# Predictions of a model fitted to DFT for known or invented materials (not first-principles results)

| crystal | symmetry | functional | bulk modulus [GPa] |
|---|---|---|---|
| Zn3Cu6SiGe2Rh12 | P4/nmm | ML-r2SCAN | 216 |
| Cs6 Mg1 O4 | P6₃mc, No. 186 | ML-r²SCAN+rVV10 | 25.6 |
| Zn6SnBi | Pmm2 | ML-r2SCAN | 61 |
| B6 La1 Mn2 | Immm, No. 71 | ML-r2SCAN | 192 |